According to ML-r2SCAN, the (301) surface of KNi2P4 (I4/mmm) has a work function of 3.81 eV.
According to ML-r²SCAN+rVV10, the (001) facet of Ti3ZnCu (C2/m) has a work function of 4.31 eV.
According to ML-r2SCAN, the (201) facet of Pd5Sn3 (Cmmm) has a work function of 4.63 eV.
According to ML-r2SCAN, the (11-20) facet of W6Ru (R-3) has a work function of 4.48 eV.
At the ML-r2SCAN level, the (001) facet of zirconium monophosphide (I4/mmm) shows a work function of 4.21 eV.
At the ML-r2SCAN level, the (101) facet of ScRh5Ga4 (P4/mmm) shows a work function of 4.35 eV.
According to ML-r2SCAN, the (221) facet of Sc4AsTe3 (Pm-3m) has a work function of 3.30 eV.
According to ML-r2SCAN, the (11-22) facet of Mo6Cd3C5 (P-6m2) has a work function of 4.23 eV.
At the ML-r2SCAN level, the (110) facet of Ti2Co2Ga (I4/mmm) shows a work function of 4.39 eV.
According to ML-r2SCAN, the (80-1) facet of V3Mn4Mo4 (C2/m) has a work function of 4.31 eV.
At the ML-r2SCAN level, the (023) facet of LaRu2SiC (Cmcm) shows a work function of 3.42 eV.
According to ML-r2SCAN, the (021) facet of ScVB3 (Cmcm) has a work function of 3.91 eV.
According to ML-r2SCAN, the (010) facet of Ni3PdSi4 (Pmm2) has a work function of 4.80 eV.
According to ML-r2SCAN, the (211) surface of Ti3ScC4 (Pm-3m) has a work function of 3.54 eV.
At the ML-r2SCAN level, the (10-11) facet of Ti4VN5 (P63/mmc) shows a work function of 3.58 eV.
According to ML-r²SCAN+rVV10, the (10-13) facet of Ti3SnC (P-3m1) has a work function of 3.91 eV.